Estimated by a model fitted to DFT

ML-HSE06 predicts that a complex of a Mo_Ga substitution and interstitial Li in beta-Ga2O3 (space group C2/m) has a binding energy (positive if they attract) (Mo_Ga(+2) + Li_i(+1) → Mo_Ga–Li_i(+3)) of -0.71 eV.
ML-estimated HSE06 predicts that the first-neighbour pair formed by F occupying one O site and Te substituting for O in Si2N2O (space group Cmc21) has an energy released by the reaction F_O(+1) + Te_O(0) → F_O–Te_O(+1) of 0.41 eV.
surrogate HSE06 gives an extra, interstitial Mo atom beside Fe in place of one Mo atom in bulk 2H-MoS2 a charge-conserving binding energy for Fe_Mo(0) + Mo_i(0) → Fe_Mo–Mo_i(0) of 0.33 eV.
estimated HSE06 predicts that a nearest-neighbor pair of a Sc atom occupying a Ga site and Re substituting for Ga in alpha-GaN has an energy gain upon Re_Ga(0) + Sc_Ga(0) → Re_Ga–Sc_Ga(0) of 0.23 eV.
ML-predicted HSE06 predicts that the first-neighbour pair formed by Al occupying one Zn site and Nb occupying one Zn site in wurtzite ZnO has a binding energy (positive if they attract) (Al_Zn(+1) + Nb_Zn(+3) → Al_Zn–Nb_Zn(+4)) of -1.25 eV.
surrogate HSE06 predicts that the nearest-neighbour pair of a single Ru atom replacing Si and one Ge atom in place of a host Si atom in diamond cubic Si has an association energy for Ge_Si(0) + Ru_Si(+2) → Ge_Si–Ru_Si(+2) of 0 eV.
estimated HSE06 gives Ag substituting for Ge next to an extra, interstitial F atom in germanium a binding energy in the neutral charge state of 0.86 eV.
ML-predicted HSE06 predicts that one F atom in place of a host O atom immediately neighbouring substitutional S on the O site in bixbyite Y2O3 has a binding energy (Fermi level at mid-gap) of 0.21 eV.
ML-predicted HSE06 predicts that a complex of Re in place of one Ga atom and a Na atom at an interstitial site in zinc-blende GaP has a charge-conserving binding energy for Re_Ga(+1) + Na_i(+1) → Re_Ga–Na_i(+2) of -0.19 eV.
ML-HSE06 gives the nearest-neighbour configuration of substitutional As on the Te site and one I atom in place of a host Te atom in zinc-blende CdTe a pair binding energy for a Fermi level at the valence band's top of -0.01 eV.
ML-HSE06 predicts that interstitial Cu paired with the Mn_Zr substitutional defect at nearest-neighbour distance in monoclinic ZrO2 (space group P21/c) has a fixed-charge binding energy (q = +3) of 0.06 eV.
surrogate HSE06 gives a complex of a La atom occupying a Zn site and N substituting for O in crystalline InGaZnO4, with Ga and Zn ordered in rows a Fermi-level-dependent binding energy at the conduction band's bottom of 0.53 eV.
estimated HSE06 gives a gallium atom occupying an aluminum site next to sulfur in place of one oxygen atom in corundum (Al2O3) a binding energy (positive if they attract) (Fermi level at the valence band's top) of 0.3 eV.
ML-HSE06 predicts that interstitial Co paired with the O_i defect at nearest-neighbour distance in rutile SnO2 has a binding energy (positive if they attract) (Co_i(+2) + O_i(+1) → Co_i–O_i(+3)) of 0.13 eV.
ML-predicted HSE06 gives the nearest-neighbour configuration of C at a site normally held by Si and a single Ca atom replacing C in 3C-SiC a stabilization energy of the pair in C_Si(0) + Ca_C(-2) → C_Si–Ca_C(-2) of 1.93 eV.
ML-predicted HSE06 predicts that the Al_N substitutional defect and Ta substituting for Al on neighbouring sites in wurtzite AlN has a binding energy (positive if they attract) (Al_N(-2) + Ta_Al(0) → Al_N–Ta_Al(-2)) of 2.03 eV.